Compound, Symmetry, Method, Formation energy [eV per atom]
Y6Zn2C (yttrium zinc carbide), Fm-3m, ML-r2SCAN, -0.30
Pd2Cd3, P4132, ML-r2SCAN+rVV10, -0.33
Hf2S3 (hafnium sulfide), C2/m, ML-r2SCAN, -1.75
Mn2Pd8Bi, C2/m, ML-r2SCAN, -0.32
NaLi2AlO4 (sodium lithium aluminum oxide), I-42m, ML-r2SCAN+U, -2.16
Ac2Al2Te, R-3m, ML-rev-vdW-DF2, -0.88
intermetallic Al3Cu, Pm-3n, ML-r2SCAN, -0.01
C9H11Ag2N15, P-1, ML-r2SCAN+rVV10, 0.13